Values estimated by a neural network for possibly hypothetical materials (not first-principles results):

* Li2MgSnS4 (space group Pc): ML-r2SCAN+rVV10 predicted minimum direct band gap with spin-orbit coupling 3.1 eV
* Rb4Zn2SnGe (space group Amm2, No. 38): ML-DFT (r2SCAN) predicted minimum direct band gap with spin-orbit coupling 0.7 eV
* Sr2CaWO6 (space group C2/m, No. 12): ML-hybrid DFT (HSE06) predicted minimum direct band gap with spin-orbit coupling 4.5 eV
* Ta3SI7 (space group P6_3mc, No. 186): ML-hybrid DFT (HSE06) predicted minimum direct band gap with spin-orbit coupling 1.3 eV
* TaCl3F2 (space group I4, No. 79): ML-r2SCAN+rVV10 predicted minimum direct band gap with spin-orbit coupling 3.7 eV
* Rh2HfGe (space group Fm-3m, No. 225): ML-DFT (r2SCAN) predicted minimum direct band gap with spin-orbit coupling 0.5 eV
* RbBeI3 (space group C2/m, No. 12): ML-r2SCAN+rVV10 predicted minimum direct band gap with spin-orbit coupling 4.3 eV
* SrSn(PO4)2 (space group P-3): ML-hybrid DFT (HSE06) predicted minimum direct band gap with spin-orbit coupling 6.2 eV